# Properties predicted by machine learning (not first-principles results)

| formula | symmetry | system | method | remark | result |
|---|---|---|---|---|---|
| Ba-Ca-Fe-Pt compound BaCa2Fe2Pt7 | R-3m | neutral vacant Pt site, platinum-rich environment | ML-r2SCAN | - | ΔE_f 1.9 eV |
| Ga0.6875Al0.3125As/Ga0.75Al0.25As interface, strained to InP (001) | - | - | ML-HSE06 + spin-orbit coupling | this method failed a lab check | valence band offset E_v(first layer) − E_v(second layer) 0.0 eV |
| Ba2SnAsP | P2_1/m | neutral vacant P site, phosphorus-rich environment | ML-r2SCAN+rVV10 | - | ΔE_f 1.5 eV |
| zinc indium aluminum sulfide (ZnInAlS4) | P2_1/m | - | ML-r2SCAN+rVV10 | - | hole effective mass m_p* 1.0 mₑ |
| Ca-Zn-In compound Ca3ZnIn2 | P4/mmm | - | ML-r2SCAN | - | elastic shear modulus 23 GPa |
| Al0.9375Ga0.0625As0.9375P0.0625/AlSb0.1875P0.8125 interface, strained to GaAs (001) | - | - | ML-HSE06 + spin-orbit coupling | this method failed a lab check | valence band offset E_v(first layer) − E_v(second layer) -0.1 eV |
| RuB2/Si(110) contact | - | - | ML-r2SCAN | - | interfacial energy γ 1.0 J/m^2 |
| ThHf3C4 | Pm-3m | - | ML-r2SCAN | - | predicted band gap 0.0 eV |
| amorphous Ta54As46 oxide | - | - | ML-r2SCAN+rVV10 | a learned potential made the glass | energy of formation -2.4 eV atom⁻¹ |
| VCoSi/AlGaN2(000-1) contact | - | - | ML-r2SCAN | - | interfacial energy γ 2.3 J/m^2 |
| barium copper fluoride (BaCuF5) | Imma | (211) slab | ML-r2SCAN | - | valence band maximum below the vacuum level 8.0 eV |
| body-centered cubic W(110) on hexagonal CdSe(10-10) | - | - | ML-r2SCAN+rVV10 | this method failed a lab check | work of separation 2.0 J/m^2 |